Approximate values: calculated results with some random noise added.

Density functional theory with approximate HSE06 hybrid DFT puts the binding energy (positive if they attract) (between neutral defects) for a C-for-N substitution complexed with a B vacancy (CN–VB) in c-BN (remark: C_N–v_B can rearrange into a lower defect) at about 1.77 eV.
In the case of a Sn-for-In substitution complexed with an In vacancy (SnIn–VIn) in CuAu-type In$_{0.5}$Ga$_{0.5}$As (ordered alloy structure) (remark: Sn_In–v_In can rearrange into a lower defect; v_In can rearrange into a lower defect), the binding energy (positive if they attract) (between neutral defects) from approximate HSE06 hybrid DFT is 0.84 eV.
We consider a Ga substitutional complexed with a Li interstitial defect (Ga$_{Ge}$–Li$_{i}$) in Ge, for which the approximate HSE06 hybrid DFT binding energy (positive if they attract) (between neutral defects) is 1.2 eV.
In the case of a Mg-for-Al substitution complexed with a La vacancy (MgAl–VLa) in rhombohedral LaAlO$_{3}$ (R$\bar{3}$c) (remark: the host may rearrange around Mg_Al–v_La(0)), the binding energy (positive if they attract) (between neutral defects) from approximate HSE06 hybrid DFT is about 1.49 eV.
Turning to Al on Ga's site next to interstitial F in InGaZnO4 (P2/m, an ordered alloy) (remark: Al_Ga–F_i can rearrange into a lower defect; F_i can rearrange into a lower defect), the approximate HSE06 hybrid DFT binding energy (positive if they attract) (between neutral defects) amounts to 0.1 eV.
Approximate HSE06 hybrid DFT binding energy (positive if they attract) (between neutral defects) for a Mg-for-Al substitution complexed with a H interstitial defect (Mg$_{Al}$–H$_{i}$) in θ-Al$_{2}$O$_{3}$: 5.76 eV.
We consider a N substitutional complexed with a F interstitial defect (N$_{Si}$–F$_{i}$) in Si, for which the approximate HSE06 hybrid DFT binding energy (positive if they attract) (between neutral defects) is about 2.20 eV.
